Neural-network predictions for materials that may not exist:

Within ML-r2SCAN + SOC, strontium selenite (space group P2_1/c, monoclinic) is found to have a conduction spin splitting coefficient α of 0.0000 eV Å.
In8Cu4Te9Pb3 (space group I4/mcm) was studied in ML-r2SCAN + SOC, where its conduction spin splitting coefficient α equals 0.0000 eV Å.
SrPu2H8 (space group C2/m) was studied in ML-r2SCAN + SOC, where its conduction spin splitting coefficient α equals 0.0000 eV Å.
NpCaLiS5 (space group I-4m2, tetragonal) was studied in ML-r2SCAN + SOC, where its conduction spin splitting coefficient α equals 0.1320 eV Å.
Ba3Si2Te4 (space group P2_1/c, monoclinic) was studied in ML-r2SCAN + SOC, where its conduction spin splitting coefficient α equals 0.0000 eV Å.
Within ML-r2SCAN + SOC, Y2ZrSrO8 (space group C2/m, monoclinic) is found to have a conduction spin splitting coefficient α of 0.0000 eV Å.
Na2Li3CsAs2 (space group P3m1, trigonal) was studied in ML-r2SCAN + SOC, where its conduction spin splitting coefficient α equals 0.0931 eV Å.
CaSbF7 (space group P-1, triclinic) was studied in ML-r2SCAN + SOC, where its conduction spin splitting coefficient α equals 0.0000 eV Å.